Properties predicted by machine learning for known or invented materials (not calculations).

Compound  Symmetry  Theory  Remark  Result
molybdenum(IV) fluoride  P21/c, No. 14  ML-r2SCAN+U+rVV10  -  incompressibility 32.9 GPa
SiO2–CaO glass (61 mol% SiO2, 39 mol% CaO)  -  ML-r2SCAN+rVV10  a learned potential made the glass  ΔE_f -3.16 eV atom⁻¹
In2Fe4Co6TcNi9  Aea2, No. 41  ML-r²SCAN  -  ΔH_f 0.00 eV atom⁻¹
K3Rb4InFe2O8  P213, No. 198  ML-r²SCAN  -  static relative permittivity 10.0